Q: What does ML-r2SCAN give for a (111)-oriented tetragonal Ga₃Ge surface (space group P4/mmm, tetragonal)?
A: The work function is 4.20 eV.

Q: What does ML-r2SCAN give for rhombohedral ordered Cd₀.₇₅Mg₀.₂₅Cr₂Se₄ (space group R3m, rhombohedral)?
A: The mean electron effective mass is 0.47 m_e.

Task: estimate the ML-r2SCAN result for Li8La7Ag3Ge12 (space group Ima2).
Answer: phonon-limited resistivity at 300 K 94 μΩ cm

Q: What does ML-r2SCAN+rVV10 with HSE06 band edges give for substitutional indium on the cadmium site (In(Cd)) in trigonal MnZnCd₄Te₆ (space group P3m1, trigonal) (remark: further charges may be stable)?
A: The transition level above valence band (+1/0) is 1.60 eV.

Q: What does ML-r2SCAN give for glassy Hf₀.₇₂Nb₀.₁₄Si₀.₁₄O₂.₀₇ (remark: a learned potential made the glass)?
A: The static dielectric constant is 16.7.

Task: estimate the ML-r2SCAN with HSE06 band edges result for a missing sulfur atom (V(S)) in trigonal PbCd₂S₃ (space group P-3m1, trigonal) (in the growth limit that most favours this defect) (remark: further charges may be stable).
Answer: formation energy with Fermi level in mid gap 0.50 eV

Task: estimate the ML-r2SCAN+rVV10 result for glassy Sn₀.₃₉Zn₀.₃₆Si₀.₂₅O₁.₆₄ (remark: a learned potential made the glass).
Answer: Young's modulus 99 GPa

Task: estimate the ML-r2SCAN+rVV10 result for bilayer SbS2 (remark: this method failed a lab check).
Answer: work of separation 0.318 J/m²

Q: What does ML-r2SCAN give for glassy Te₀.₈₂Sr₀.₁₄Sc₀.₀₄O₁.₈₄ (remark: a learned potential made the glass)?
A: The formation energy is -1.69 eV/atom.

Q: What does ML-r2SCAN+rVV10 with HSE06 band edges give for R-3c AlF3(11-20) on I4/mmm K2HgO2(001)?
A: The valence offset (film less substrate) is -7.24 eV.

Q: What does ML-r2SCAN give for the a-SiO₂/a-HfO₂ interface with Sc–Ga oxide interlayer (cation ratio 75:25) (remark: a learned potential made the glass; this method failed a lab check; the HfO2 is largely crystalline)?
A: The threshold shift is -0.092 V.

Task: estimate the ML-r2SCAN+rVV10 result for amorphous Ta73Pb27 oxide (remark: a learned potential made the glass).
Answer: Young's modulus 64 GPa

Q: What does ML-r2SCAN with HSE06 band edges give for a missing oxygen atom (V(O)) in monoclinic lithium metaborate (space group C2/m, monoclinic) (in the growth limit that most favours this defect) (remark: further charges may be stable)?
A: The formation energy with Fermi level in mid gap is 2.11 eV.

Q: What does ML-r2SCAN give for orthorhombic Y₆CoGa₂ (space group Imm2, orthorhombic)?
A: The plasma frequency is 1.57 eV.

Task: estimate the ML-r2SCAN result for the (10-10) surface of Mn3SiO8 (space group P-3m1) (from the bulk band edges).
Answer: ionization energy 8.15 eV

Q: What does ML-r2SCAN give for Ga4Al5BiSb6As2 (space group P1)?
A: The shear modulus is 34.4 GPa.

Task: estimate the ML-r2SCAN result for monoclinic SrZn₂Pt₈Au (space group C2/m, monoclinic).
Answer: bulk modulus 174 GPa

Q: What does ML-r2SCAN give for a (310)-oriented cubic KBa₇Ni₄Nb₄O₂₄ surface (space group P-43m, cubic)?
A: The surface energy is 1.13 J/m2.

Task: estimate the ML-HSE06 with spin–orbit coupling result for the In₀.₃₇₅Al₀.₆₂₅P/GaAs₀.₈₁₂₅P₀.₁₈₇₅ heterojunction, pseudomorphic on InP(001) (remark: this method failed a lab check).
Answer: hole barrier from the first layer into the second -0.69 eV

Q: What does ML-r2SCAN give for orthorhombic LaPd₄Pt (space group Cmmm, orthorhombic)?
A: The bulk modulus is 150 GPa.

Q: What does ML-r2SCAN+rVV10 give for tetragonal BaYMgBi₂ (space group I-4m2, tetragonal)?
A: The bulk modulus is 38.4 GPa.

Q: What does ML-r2SCAN+rVV10 give for orthorhombic SnNb₂O₇ (space group Cmmm, orthorhombic) (remark: without LO-TO splitting)?
A: The highest zone-center phonon frequency is 896 cm-1.

Task: estimate the ML-r2SCAN+rVV10 with HSE06 band edges result for Ag on Ta's site in Ag3TaO2S2 (space group Cmm2) (remark: further charges may be stable).
Answer: transition level above valence band (0/-1) 0.65 eV

Task: estimate the ML-r2SCAN result for Pd/Hf site exchange in hexagonal HfPdGe (space group P-62m, hexagonal) (charge: 0).
Answer: energy to exchange two nearby atoms 2.15 eV

Q: What does ML-r2SCAN give for rhombohedral ordered Hg₀.₂Mg₀.₈S (space group R3m, rhombohedral)?
A: The bulk modulus is 60 GPa.

Task: estimate the ML-r2SCAN+rVV10 result for NiAl(110) on LaInO3(010) (orthorhombic perovskite structure) (remark: this method failed a lab check).
Answer: work of separation 2.36 J/m²

Task: estimate the ML-r2SCAN+rVV10 result for Fm-3m ThN(111) on P-3m1 Cs2PtC2(11-20) (remark: this method failed a lab check).
Answer: work of separation 1.15 J/m²

Task: estimate the ML model of a dielectric-dependent hybrid with spin–orbit coupling result for the Ba₀.₅Ca₀.₅SnO₃/KTa₀.₂₅Sb₀.₇₅O₃ heterojunction, pseudomorphic on SrSnO₃(001) (remark: this method failed a lab check).
Answer: hole barrier from the first layer into the second -0.28 eV

Task: estimate the ML-r2SCAN result for the (122) surface of Ba2Al3O8 (space group P-1).
Answer: surface energy 0.71 J/m2

Task: estimate the ML-r2SCAN+rVV10 result for Ag(111) on top of Nb₂C(0001) (remark: this method failed a lab check).
Answer: work of separation 3.21 J/m²

Task: estimate the ML-r2SCAN+rVV10 result for rhombohedral ordered Sn₀.₇₅Ge₀.₂₅O (space group R3m, rhombohedral).
Answer: mean lattice thermal conductivity with one isotope of each element at 300 K by the Boltzmann equation in r2SCAN 3.4 W/(m K)

Task: estimate the ML-r2SCAN result for monoclinic CuMgP₄O₁₂ (space group C2/c, monoclinic).
Answer: estimated band gap 1.52 eV